Properties predicted by machine learning for possibly hypothetical materials (not simulated directly).

Q: What does ML-r2SCAN give for Ca1 Gd1 P2 Zr2 [Pmn2₁]?
A: The largest atomic moment is 7.3 μB.

Q: What does ML-r2SCAN give for La3 Ni1 Pt2 [P4/mmm]?
A: The rms Fermi velocity is 5.95 ×10⁵ m/s.